H solute in Al at 900 K by ML-r²SCAN -> free energy of solute segregation to grain boundaries -0.18 eV
Fm-3m Ag(111) on R3m InSe(0001) by ML-r2SCAN+rVV10 (remark: this method failed a lab check) -> W_sep 0.59 J/m^2
a-SiO₂/a-HfO₂ heterostructure with a ternary oxide interlayer of 50 cation% C and 50 cation% Ho by ML-r²SCAN (remark: a learned potential made the glass; this method failed a lab check; the HfO2 is largely crystalline) -> Vth shift -0.381 V
Mg₃Ga₂Sn₁₄P₂Pd₄Pt₃ [I4mm, No. 107] by ML-r²SCAN -> heat of formation -0.34 eV per atom
Li₃MgSiN₃ [Pbca, No. 61], C substituting for N by an ML model of the study of a defect (r2SCAN, against HSE06's band edges) (remark: further charges may be stable) -> defect formation energy E_f (EF at midgap, most favorable chemical potentials) 1.39 eV
Mg5TiO6 [Pcca] by ML-r²SCAN -> heat of formation -2.91 eV per atom
SrY₂O₄(011) surface [P2₁/c, No. 14], from the bulk band edges by ML-r²SCAN -> E_vac − E_VBM 5.32 eV
tellurium dioxide (100)–nickel(001) interface by ML-r2SCAN+rVV10 (remark: this method failed a lab check) -> W_sep 1.48 J/m^2
monolayer HfSe2 on TaC(100) by ML-r2SCAN+rVV10 -> work per unit area to rigidly separate the interface 0.92 J/m^2
NiGeSi₂Sb₄ [I-4, No. 82] by ML-HSE -> predicted bandgap energy 0.11 eV
a-Si₀.₅₃Ta₀.₂₉Y₀.₁₈O₁.₀₂₈N₀.₆₈₅ by an ML model of a learned potential -> density 5.01 g cm⁻³
InTaN₂ [P6₃/mmc, No. 194] by ML-r²SCAN -> predicted bandgap energy 0.00 eV